Estimates, from a fitted model

For each compound: ML-estimated bulk modulus B [GPa]; ML-estimated highest zone-centre phonon frequency [cm⁻¹]
Ge0.75Al0.25: 68 300
NiZn2: 120 249
Ca2Ir2O7: 180 686
Mg3Cr4ClO13: 51 974
Hf0.9Nd0.1O1.971: 190 775
GdNiB5S10: 54 877
ReAlFeRu (space group P63/mmc, No. 194): 250 332
Sr2Sb3C5O18: 60 1479